Surrogate-model predictions

Q: What does surrogate HSE06 give for a complex of Mg in place of one Ga atom and a Sb atom occupying a Ga site in wurtzite GaN in P63mc?
A: The complex binding energy, Mg_Ga(-1) + Sb_Ga(+2) → Mg_Ga–Sb_Ga(+1) is 0.9 eV.

Task: estimate the ML-HSE06 result for Al on Hf's site next to Mn on Si's site in hafnon, HfSiO4.
Answer: binding energy (positive if they attract) (Fermi level at the conduction band's bottom) -0.55 eV

Task: estimate the estimated r2SCAN result for the Co_N–V_N complex in WC-type TaN.
Answer: migration energy 4.78 eV

Q: What does ML-HSE06 give for a nearest-neighbor pair of a potassium atom at an interstitial site and rhenium at a beryllium site in wurtzite BeO?
A: The defect-pair binding energy for Re_Be(0) + K_i(+1) → Re_Be–K_i(+1) is 0.38 eV.

Task: estimate the ML-predicted HSE06 result for a vacant N site next to an extra, interstitial Cr atom in wurtzite AlN.
Answer: neutral-state association energy 2.71 eV

Task: estimate the ML-HSE06 result for Ge on W's site next to La on W's site in 2H-WSe2 in P63/mmc.
Answer: binding energy (Fermi level at the valence band's top) 0.69 eV

Task: estimate the surrogate r2SCAN result for vacancy-mediated Ga diffusion in Si in Fd-3m (diamond-cubic, on Si's site, paired with a vacancy of Si, charge +1).
Answer: energy barrier for diffusion (excluding formation) 1.4 eV

Q: What does surrogate HSE06 give for aluminum substituting for zirconium paired with yttrium at a zirconium site in zircon, ZrSiO4?
A: The E_B (neutral) is 0.86 eV.

Task: estimate the estimated HSE06 result for a complex of a Zn_B substitution and a vacant nitrogen site in hexagonal BN (remark: shallow levels aren't counted).
Answer: ε(+1/0) referenced to the valence band edge 0.64 eV

Q: What does ML-HSE06 give for La occupying one Al site and As occupying one Al site side by side in α-Al2O3?
A: The complex binding energy, As_Al(-2) + La_Al(0) → As_Al–La_Al(-2) is 0.53 eV.

Task: estimate the ML-HSE06 result for the Mg_Ga substitutional defect next to the Ta-on-Ga substitution in β-Ga2O3.
Answer: binding energy, neutral complex from neutral partners 3.57 eV

Task: estimate the ML-HSE06 result for a nearest-neighbor pair of a Na interstitial and Te in place of one Ge atom in diamond-cubic Ge in Fd-3m (remark: shallow levels aren't counted).
Answer: position of the +3/+1 level above the VBM 0.41 eV